Output of a DFT surrogate for materials that may not exist

Task: estimate the ML-r2SCAN+rVV10 result for monoclinic Al16Sb16Pt31Au (C2, monoclinic).
Answer: formation energy -0.74 eV per atom

Task: estimate the ML-r2SCAN meta-GGA result for cubic RbNa4Ag3F12 (Im-3, cubic).
Answer: formation energy -2.16 eV per atom

Q: What does ML-r2SCAN meta-GGA give for rhombohedral Sm2Nb2O7 (R-3c, rhombohedral)?
A: The formation energy is -3.25 eV per atom.

Q: What does ML-r2SCAN+U give for orthorhombic Mn5GeO12 (Cmmm, orthorhombic)?
A: The formation energy is -1.86 eV per atom.